Surrogate-model predictions

surrogate HSE predicts that a C dopant on an O site adjacent to vanadium in an interstitial position in polar orthorhombic hafnium oxide (Pca2_1) (remark: shallow levels aren't counted) has a (-/0) level relative to the valence band maximum of 3.85 eV.

surrogate HSE06 gives an interstitial O atom paired with an extra Cu atom between lattice sites at nearest-neighbour distance in diamond cubic Si (Fd-3m) a binding energy (positive if they attract) (between neutral defects) of 0.24 eV.